perovskite manganese metastannate [Pnma]; ML-DFT (r2SCAN); refractive index: 2.14